Source of all values: a machine-learned model estimating the named method's output, not calculations or measurements. Some random noise has been added.

We report the surrogate HSE06 complex binding energy (positive means attraction) for neutral defects for the Cr–Co complex (Cr_Mo–Co_i) in molybdenite (molybdenum(IV) sulfide) (P6_3/mmc) as about 0.75 eV.
Note on the nitrogen interstitial complexed with a rhenium atom occupying a gallium lattice site in CuAu-I ordered In$_{0.5}$Ga$_{0.5}$As (ordered alloy phase): E$_{bind}$ (neutral pair from neutral constituents, > 0 is attractive) with surrogate HSE06 is 2.3 eV.
Q: What is the surrogate HSE06 binding energy (positive if they attract) (between neutral defects) for a pair made of arsenic-site hydrogen and aluminum-site silver in AlAs? A: 1.5 eV.
Turning to fluorine at an interstitial site complexed with zirconium at an interstitial site in InGaZnO$_{4}$ (P2/m, #10, modeled as an ordered alloy), the surrogate HSE06 E$_{bind}$ (> 0 is attractive) for neutral pair from neutral constituents amounts to 4.19 eV.
